crystal & symmetry & case & theory & remark & result \\
\hline
alumotantite (AlTaO₄) & - & C_O & ML-r²SCAN with HSE06 band edges & further charges may be stable & transition level ε(1+/0) measured from the VBM 2.93 eV \\
orthorhombic CuZn₂GaTe₄ & #31 & gallium–zinc anti-site defect pair, charge: 0 & ML-r²SCAN+rVV10 & - & defect formation energy E_form of a closely spaced antisite pair 0.19 eV \\
rhombohedral Ta₄Ru(011̄2) slab & #166 & - & ML-DFT-r2SCAN & - & work function Φ 3.95 eV \\
AlP (001)–HfH₂ interface & - & - & ML-DFT-r2SCAN & - & interface energy 0.83 J/m² \\
monoclinic MgSnAsP & #9 & - & ML-DFT-HSE06 & - & estimated band gap 1.68 eV \\
orthorhombic CaLaSi₂ & #38 & - & ML-DFT-r2SCAN & - & enthalpy of formation -0.69 eV atom⁻¹ \\
a-Ga₀.₇₅Ti₀.₂₅O₀.₉₇₁N₀.₄₃₆ & - & - & ML-DFT-r2SCAN & a learned potential made the glass & static dielectric constant 16.1 \\
NiAl (110)/1L-WS₂ junction & - & - & ML-r²SCAN+rVV10 & - & rigid work of separation 0.58 J/m² \\
orthorhombic NH₄V(HPO₃)₂ & #36 & - & ML-r²SCAN+U and HSE06 & - & ε∞ 2.76 \\
orthorhombic Sr₂LaWN₄ & #31 & - & ML-r²SCAN, quasi-harmonic to first order & - & r²SCAN orientation-averaged coefficient of linear thermal expansion at 300 K 7.4 ppm/K \\
a-Mg₀.₅₂Si₀.₄₈O₀.₃₄₁N₀.₇₅₉ & - & - & ML-r²SCAN with HSE06's shift & a learned potential made the glass; this method failed a lab check & estimated Tauc band gap 4.25 eV \\
cubic Mg₄TeSe₃ & #215 & Si_Mg & ML-DFT-HSE06 & further charges may be stable & transition level ε(0/1-) measured from the VBM 3.05 eV \\
As₂Te₃ (001) on ZnO (112̄0), fit 2 & - & - & ML-r²SCAN+rVV10 with HSE06 band edges & - & valence band offset ΔEv (positive if lower in ZnO) 1.68 eV \\
Ga₀.₅₆₂₅In₀.₄₃₇₅As–GaSb₀.₂₅As₀.₇₅ heterointerface, coherently strained to (110)-oriented Ge & - & - & ML-HSE06+SOC & this method failed a lab check & conduction band offset ΔEc (positive if lower in In₀.₄₃₇₅Ga₀.₅₆₂₅As) 0.32 eV \\
tetragonal CdBeTe₂ & #122 & - & ML-DFT-r2SCAN & - & elastic shear modulus 24.7 GPa \\
SrInBi & P4/nmm & - & ML-r²SCAN+rVV10 & - & plasma energy 3.02 eV \\